ML-r²SCAN gives the (10-1) surface of Ti2CdN in C2/m a vacuum work function of 3.80 eV.